Machine-learning estimates, not calculations

beta-Si3N4 (P63/m), Be on Si's site next to Sb on Si's site; ML-predicted HSE06 (remark: shallow levels aren't counted); transition level above valence band (+1/0) 0.17 eV
monoclinic HfO2 (#14), Se-vacancy pair (Se_O–V_Hf); ML-predicted HSE06 (remark: shallow levels aren't counted); transition level above valence band (+4/+2) 1.49 eV
hexagonal GaN, Hf-Be pair (Hf_Ga–Be_i); estimated HSE06 (remark: shallow levels aren't counted); transition level above valence band (+3/+1) 2.84 eV
rhombohedral perovskite LaAlO3, O-vacancy pair (O_Al–V_Al); surrogate HSE06 (remark: shallow levels aren't counted); transition level above valence band (-4/-5) 4.6 eV
fluorite CaF2, vacancy-O pair (V_F–O_i); ML-HSE06 (remark: shallow levels aren't counted); transition level above valence band (0/-1) 3.93 eV
wurtzite AlN (P63mc), Ti on Al's site next to interstitial H; estimated HSE06 (remark: shallow levels aren't counted); transition level above valence band (0/-1) 4.36 eV
2H-WS2 (P63/mmc), C on S's site next to La on W's site; ML-HSE06 (remark: shallow levels aren't counted); transition level above valence band (0/-1) 0.59 eV
quartz-type GeO2, Cu-Mg pair (Cu_Ge–Mg_Ge); surrogate HSE06 (remark: shallow levels aren't counted); transition level above valence band (-1/-2) 3.48 eV
diamond cubic Si (#227), Bi-Co pair (Bi_Si–Co_i); estimated HSE06 (remark: shallow levels aren't counted); transition level above valence band (+2/+1) 0.71 eV
ordered Hf0.5Zr0.5O2 (#7), La-vacancy pair (La_Hf–V_Zr), an ordered alloy; ML-predicted HSE06 (remark: shallow levels aren't counted); transition level above valence band (-1/-2) 1.87 eV
CuAu-I ordered In0.5Ga0.5As (#115), Li-Y pair (Li_Ga–Y_In), an ordered alloy; surrogate HSE06 (remark: shallow levels aren't counted); transition level above valence band (0/-1) 0.1 eV
α-Al2O3 (R-3c), Be on Al's site next to Mg on Al's site; surrogate HSE06 (remark: shallow levels aren't counted); transition level above valence band (+1/0) 0.69 eV
C (#227), Co-K pair (Co_i–K_i); ML-HSE06 (remark: shallow levels aren't counted); transition level above valence band (+2/+1) 2.62 eV
quartz (SiO2) (#154), Hf-Na pair (Hf_Si–Na_Si); estimated HSE06 (remark: shallow levels aren't counted); transition level above valence band (-1/-2) 3.97 eV
3C-SiC (F-43m), Cl on Si's site next to Sn on C's site; surrogate HSE06 (remark: shallow levels aren't counted); transition level above valence band (+3/+2) 0.67 eV
2H-WSe2, Cl-Zn pair (Cl_Se–Zn_W); ML-predicted HSE06 (remark: shallow levels aren't counted); transition level above valence band (-2/-3) 1.37 eV
zinc-blende ZnSe (F-43m), C on Se's site next to Y on Zn's site; surrogate HSE06 (remark: shallow levels aren't counted); transition level above valence band (+1/0) 0.19 eV
zinc-blende InP (F-43m), Si on In's site next to interstitial C; estimated HSE06 (remark: shallow levels aren't counted); transition level above valence band (+1/0) 0.88 eV
bromellite (BeO), C-Ti pair (C_O–Ti_Be); ML-predicted HSE06 (remark: shallow levels aren't counted); transition level above valence band (-1/-2) 7.59 eV
cubic ZnS, Ag-Hf pair (Ag_Zn–Hf_Zn); ML-predicted HSE06 (remark: shallow levels aren't counted); transition level above valence band (0/-1) 2.95 eV
cubic Y2O3 (#206), B-In pair (B_Y–In_Y); ML-estimated HSE06 (remark: shallow levels aren't counted); transition level above valence band (0/-1) 5.04 eV
InGaZnO4 (#10), La atom occupying an In lattice site neighboring a vanadium interstitial, an ordered alloy; ML-estimated HSE06 (remark: shallow levels aren't counted); transition level above valence band (+1/0) 2.88 eV
cubic Sc2O3, Sb-Sn pair (Sb_Sc–Sn_Sc); ML-predicted HSE06 (remark: shallow levels aren't counted); transition level above valence band (+3/+1) 3.16 eV
zinc oxide, C interstitial adjacent to substitutional B on the Zn site; ML-predicted HSE06 (remark: shallow levels aren't counted); transition level above valence band (+3/+2) 0.73 eV
zinc-blende GaAs, Be-W pair (Be_Ga–W_Ga); ML-estimated HSE06 (remark: shallow levels aren't counted); transition level above valence band (0/-1) 1.25 eV
ceria (CeO2) (#225), B-Ta pair (B_Ce–Ta_Ce); ML-predicted HSE06 (remark: shallow levels aren't counted); transition level above valence band (+4/+3) 0.29 eV
c-BN, Mn-Si pair (Mn_B–Si_B); ML-estimated HSE06 (remark: shallow levels aren't counted); transition level above valence band (+1/0) 2.33 eV
beta-Ga2O3 (#12), F-Na pair (F_O–Na_Ga); ML-HSE06 (remark: shallow levels aren't counted); transition level above valence band (+1/0) 0.8 eV
anatase (TiO2), Se-vacancy pair (Se_O–V_Ti); ML-predicted HSE06 (remark: shallow levels aren't counted); transition level above valence band (+2/+1) 2.18 eV
zinc-blende AlAs (#216), C-Mg pair (C_As–Mg_Al); ML-estimated HSE06 (remark: shallow levels aren't counted); transition level above valence band (-1/-2) 0.2 eV
Ge-I, F-Sb pair (F_Ge–Sb_Ge); ML-estimated HSE06 (remark: shallow levels aren't counted); transition level above valence band (+2/+1) 0.23 eV
ZnTe (F-43m), Ag on Zn's site next to a vacancy of Zn; estimated HSE06 (remark: shallow levels aren't counted); transition level above valence band (-2/-3) 1 eV